# ML estimates for possibly hypothetical materials (not simulated directly)

Within ML-r²SCAN+rVV10, TiN(100) (Fm-3m) deposited on CsPbBr<sub>3</sub>(010) (Pnma) is found to have a minimum interfacial distance of 2.77 Å.

K<sub>2</sub>O(111) (Fm-3m) deposited on YCrO<sub>3</sub>(100) (Pnma) was studied in ML-r²SCAN+rVV10, where its minimum interfacial distance equals 2.49 Å.

Within ML-r²SCAN+rVV10, Na(110) (Im-3m) deposited on Sb<sub>2</sub>S<sub>3</sub>(100) (Pnma) is found to have a minimum interfacial distance of 2.68 Å.

Within ML-r²SCAN+rVV10, Fm-3m RbI(100) on Cm ScAl3N4(010) [wurtzite (11-20)] is found to have a minimum interfacial distance of 2.86 Å.

Within ML-r²SCAN+rVV10, WS<sub>2</sub>(0001) (P6<sub>3</sub>/mmc) deposited on Si(110) (Fd-3m), coincidence cell 2 is found to have a minimum interfacial distance of 3.09 Å.

PdCoO<sub>2</sub>(01-12) (R-3m) deposited on Ta<sub>3</sub>AlC<sub>2</sub>(0001) (P6<sub>3</sub>/mmc) was studied in ML-r²SCAN+rVV10, where its minimum interfacial distance equals 2.02 Å.

Within ML-r²SCAN+rVV10, Cmcm CaAg(111) on P63mc AlN(10-10) is found to have a minimum interfacial distance of 2.32 Å.

ScPd<sub>3</sub>(100) (Pm-3m) deposited on CaMoO<sub>4</sub>(112) (I4<sub>1</sub>/a) was studied in ML-r²SCAN+rVV10, where its minimum interfacial distance equals 2.04 Å.